Surrogate-model predictions

crystal  theory  remark  ideal work of separation (W_sep) [J/m2]
Im-3m Mo(110) on P42/mnm MgF2(101)  ML-predicted r2SCAN+rVV10  this method failed a lab check: work of separation  0.81
cubic MgPd (110) grown on cubic TaC (100)  ML-predicted r2SCAN+rVV10  -  1.94